Estimates, from a fitted model

compound | ML-estimated unit-cell parameter a [Å]
Nd2As0.4P2.6H3O9 (P63/m) 9.7
GdRe2 (P63/mmc) 6.4
Cu0.99Au0.01 (Fm-3m) 4.57
ZrZnPd2 (Fm-3m) 6.4
Er2Cu10Ni3 (P4/mbm) 6.23
Tl5Cl9 (R-3c) 8.5
La0.8Ce0.2Ge2 (P6/mmm) 4.70
N3Nd3Se2Si (R-3) 8.0
HoCu4Al (F-43m) 6.8
NaMgP (P4/nmm) 4.38
Pt0.32Os0.68 (P63/mmc) 2.74
Ni0.8Au0.2 (I4/mmm) 3.54
Ti0.9Nb0.9Hf0.2Al0.85Ru0.15C (P63/mmc) 3.22
Mg2Sb (P-62m) 5.16
Sm0.8Pr0.2 (P63/mmc) 4.42
SrNiP (P213) 4.23
TeCrBeAs2 (P-3m1) 4.14
AgCeCu (P-62m) 5.75
Lu8AlSn3 (P63mc) 9.0
Ca3.69Nd0.31Bi3 (I-43d) 10.3
DyGeNi0.2Au0.8 (P63mc) 4.67
Sr0.9Y0.001TiO3.099 (Pm-3m) 3.89
GdCo12 (I4/mmm) 8.8
Cu1.96Cd0.04O (Pn-3m) 4.52